ML-r2SCAN with HSE06 band edges gives Al_Sn in tetragonal magnesium tin nitride (I-42d) (remark: further charges may be stable) a transition level above valence band (+1/0) of 0.27 eV. ML-r2SCAN+rVV10 with HSE06 band edges gives Cl_Se in monoclinic bismuth diselenide (C2/m) (in the growth regime where the defect forms most readily) (remark: further charges may be stable) a formation energy with Fermi level in mid gap of 0.43 eV.